{"compound": "Sc₂InSn", "space_group": "P4/mmm", "system": "neutral scandium vacancy, Sc-rich", "method": "ML-r²SCAN", "E_f [eV]": 1.37}
{"compound": "La₆Al₃Ir₂Pd", "space_group": "I4/m", "method": "ML-r²SCAN", "ωp [eV]": 2.31}